Surrogate-model predictions

Calculations on a pair made of an antimony-for-carbon substitution and a palladium-for-silicon substitution (SbC–PdSi) in 4H-carborundum in P63mc, #186 with surrogate hybrid DFT (HSE06) yield a binding energy of the complex (Pd_Si^0 + Sb_C^+ -> (Pd_Si-Sb_C)^+, energy released on pairing) of 0.93 eV.
With ML-estimated hybrid DFT (HSE06), we obtain for C on O's site next to interstitial Cu in HfO2 in Pca21 (remark: shallow levels aren't counted) a (5+/7+) charge transition level above the VBM of 2.14 eV.